Estimated by a model fitted to DFT

rutile titanium(IV) oxide, complex of an iron interstitial defect and a selenium substitutional on oxygen by ML-estimated hybrid DFT (HSE06) → binding energy of the complex (neutral defects, positive = bound) 0.1 eV
monoclinic ordered Hf0.5Zr0.5O2 (space group Pc, #7), complex of a lithium interstitial defect and an antimony substitutional on zirconium, alloy in an ordered configuration by estimated hybrid DFT (HSE06) → binding energy of the complex (Sb_Zr^+ + Li_i^+ ⇌ (Sb_Zr-Li_i)^2+, positive = bound) 0 eV
tetragonal zirconium(IV) silicate (space group I4_1/amd, #141), complex of a tellurium substitutional on oxygen and a boron substitutional on zirconium by ML-estimated hybrid DFT (HSE06) → binding energy of the complex (Fermi energy at the valence band edge, positive = bound) 3.63 eV
hexagonal gallium mononitride, complex of a manganese substitutional on gallium and a manganese substitutional on gallium by ML-estimated hybrid DFT (HSE06) (remark: shallow levels aren't counted) → (+/0) level relative to the valence band maximum 0.85 eV
SnO (space group P4/nmm), As migration by the vacancy mechanism, tetragonal, on O's site, paired with a vacancy of O, charge -1 by estimated DFT (r2SCAN) → migration barrier 2.17 eV
2H-moly disulfide, complex of a tin substitutional on molybdenum and a gallium substitutional on molybdenum by ML-hybrid DFT (HSE06) → binding energy of the complex (Ga_Mo^- + Sn_Mo^0 ⇌ (Ga_Mo-Sn_Mo)^-, positive = bound) 0.26 eV
4H-SiC (space group P63mc), Sn on C's site next to Zn on Si's site by ML-estimated hybrid DFT (HSE06) (remark: shallow levels aren't counted) → (2+/+) level relative to the valence band maximum 0.31 eV
periclase (magnesium monoxide), complex of a zinc substitutional on magnesium and a chlorine substitutional on oxygen by ML-hybrid DFT (HSE06) (remark: shallow levels aren't counted) → (0/-) level's depth below the conduction band minimum 0.07 eV
zincite (zinc monoxide), complex of an yttrium substitutional on zinc and a boron substitutional on zinc by ML-hybrid DFT (HSE06) → binding energy of the complex (Fermi energy at mid-gap, positive = bound) -0.21 eV
β-Ga2O3 (space group C2/m), Sc on Ga's site next to interstitial O by ML-predicted hybrid DFT (HSE06) → binding energy of the complex (Sc_Ga^0 + O_i^+ ⇌ (Sc_Ga-O_i)^+, positive = bound) 0.3 eV
orthorhombic yttrium(III) fluoride (space group Pnma, #62), rhenium diffusing interstitially, orthorhombic, q=+3 by ML-predicted DFT (r2SCAN) → migration barrier 2.17 eV
zincblende zinc monosulfide, complex of a silicon substitutional on sulfur and a sodium substitutional on zinc by ML-estimated hybrid DFT (HSE06) (remark: shallow levels aren't counted) → (-/2-) level's depth below the conduction band minimum 1.19 eV
bixbyite diindium trioxide (space group Ia-3, #206), complex of an oxygen self-interstitial and an indium vacancy by ML-estimated hybrid DFT (HSE06) (remark: shallow levels aren't counted) → (0/-) level relative to the valence band maximum 2.04 eV
Si2N2O (space group Cmc21), As on O's site next to a vacancy of Si by ML-hybrid DFT (HSE06) → binding energy of the complex (As_O^0 + V_Si^0 ⇌ (As_O-V_Si)^0, positive = bound) 5.79 eV
diamond (carbon), complex of a substitutional vanadium dopant and a substitutional tin dopant by ML-estimated hybrid DFT (HSE06) (remark: shallow levels aren't counted) → (2+/+) level relative to the valence band maximum 0.21 eV
cubic zinc monoselenide (space group F-43m, #216), manganese diffusing interstitially, zinc-blende, q=+2 by ML-DFT (r2SCAN) → migration barrier 0.54 eV